Surrogate-model predictions

{"formula": "PdHg (110) [P4/mmm]/BAs (110) [F-43m] interface", "xc": "ML-estimated r2SCAN+rVV10", "remark": "this method failed a lab check: work of separation", "work of separation [J/m²]": 1.48}
{"formula": "P6/mmm ZrB2(0001) on P6/mmm LaZn5(0001)", "xc": "ML-estimated r2SCAN+rVV10", "work of separation [J/m²]": 4.03}
{"formula": "I41md NbAs(001) on Fmmm Cs2P3(001)", "xc": "ML-estimated r2SCAN+rVV10", "remark": "this method failed a lab check: work of separation", "work of separation [J/m²]": 0.4}
{"formula": "Mo3Al2C (110) [P4132]/Ca3PN (110) [Pm-3m] interface", "xc": "ML-estimated r2SCAN+rVV10", "remark": "this method failed a lab check: work of separation", "work of separation [J/m²]": 2.27}
{"formula": "Fm-3m Cu(100) on Pmmn Ag3Sn(100)", "xc": "ML-estimated r2SCAN+rVV10", "work of separation [J/m²]": 2.53}
{"formula": "I4/mcm TiSb2(101) on I4/mcm AgAuF4(100)", "xc": "ML-estimated r2SCAN+rVV10", "remark": "this method failed a lab check: work of separation", "work of separation [J/m²]": 2.7}
{"formula": "Ti3InN (111) [Pm-3m]/SrZrO3 (100) [Pm-3m] interface", "xc": "ML-estimated r2SCAN+rVV10", "remark": "this method failed a lab check: work of separation", "work of separation [J/m²]": 1.94}
{"formula": "Fm-3m Au(100) on Pm-3m Cu3Au(100)", "xc": "ML-estimated r2SCAN+rVV10", "work of separation [J/m²]": 3.25}
{"formula": "VN (100) [Fm-3m]/Ni3Sn4 (001) [C2/m] interface", "xc": "ML-estimated r2SCAN+rVV10", "work of separation [J/m²]": 1.46}
{"formula": "C2/m CuAl(001) on P-6m2 WC(10-10)", "xc": "ML-estimated r2SCAN+rVV10", "work of separation [J/m²]": 3.63}
{"formula": "Th (111) [Fm-3m]/Cu2ZnSiTe4 (001) [I-42m] interface", "xc": "ML-estimated r2SCAN+rVV10", "remark": "this method failed a lab check: work of separation", "work of separation [J/m²]": 1.64}
{"formula": "Ru (10-10) [P63/mmc]/Ti2Se (110) [Pnnm] interface", "xc": "ML-estimated r2SCAN+rVV10", "work of separation [J/m²]": 4.71}